Surrogate-model predictions

Q: What does surrogate r2SCAN+rVV10 give for tetragonal CoPt(001) deposited on hexagonal TiSe(10-10)?
A: The work of separation per unit area is 2.84 J/m2.

Q: What does surrogate r2SCAN+rVV10 give for pyrite-type CuS2(110) deposited on half-Heusler LiZnN(110) (remark: this method failed a lab check: work of separation)?
A: The work of separation per unit area is 1.14 J/m2.

Q: What does surrogate r2SCAN+rVV10 give for Cmcm ZrSi(001) on Fm-3m Ir2P(111)?
A: The work of separation per unit area is 3.93 J/m2.

Task: estimate the surrogate r2SCAN+rVV10 result for tetragonal FePt(001) deposited on orthorhombic Cr3C2(100).
Answer: work of separation per unit area 5.73 J/m2

Q: What does surrogate r2SCAN+rVV10 give for cubic V3Sb(111) deposited on MAX-phase Ti2AlN(0001)?
A: The work of separation per unit area is 4.06 J/m2.

Task: estimate the surrogate r2SCAN+rVV10 result for tetragonal BaWO4(001) deposited on tetragonal Sr3Ti2O7(001).
Answer: work of separation per unit area 0.84 J/m2

Q: What does surrogate r2SCAN+rVV10 give for hexagonal Sc2O2S(0001) deposited on ilmenite-type CaSnO3(0001)?
A: The work of separation per unit area is 0.49 J/m2.

Q: What does surrogate r2SCAN+rVV10 give for tetragonal SnO(001) deposited on spinel ZnRh2O4(100)?
A: The work of separation per unit area is 1.38 J/m2.